According to ML-r²SCAN, CoRh$_{4}$Pt in P$\bar{3}$1m, No. 162 has an ε″ (interband, 0.5 eV) of 221.